{"formula": "C2H5V2N5O5S", "sg": "P21/c", "xc": "ML-r2SCAN+rVV10 shifted to the HSE06 gap", "double refraction for 589 nm light": 0.31}
{"formula": "tetragonal Pd4S(100)/tetragonal TiH2(101) interface, coincidence cell 2", "xc": "ML-r2SCAN+rVV10", "work function difference (Pd4S minus TiH2) [eV]": 0.76}
{"formula": "Ir(001)/V2C(111) (ζ-Fe2N structure)", "xc": "ML-r2SCAN+rVV10", "remark": "this method failed a lab check", "effective work of adhesion min(W_sep, 2γ_metal) [J/m^2]": 5.1}
{"formula": "Th-Pt-Pb compound Th2PtPb2", "sg": "C2/m", "xc": "ML-r2SCAN", "minimum plasma frequency [eV]": 1.83}
{"formula": "nickel scandium oxide NiSc4O7", "sg": "Pmn21", "xc": "ML-r2SCAN", "bandgap pressure coefficient α_P [meV/GPa]": -13}
{"formula": "YCdCo2Ni2", "sg": "P63/mmc", "xc": "ML-r2SCAN", "vibrational free energy at 298 K [meV/atom]": -24}
{"formula": "Ta-Ca-In compound TaCa12In3", "sg": "R-3", "xc": "ML-r2SCAN", "ρλ [×10⁻¹⁶ Ω m²]": 56.1}
{"formula": "SiPOF5", "sg": "P21/m", "case": "at 300 K", "xc": "ML-r2SCAN", "frequency at 50% cumulative lattice thermal conductivity [cm⁻¹]": 53.0}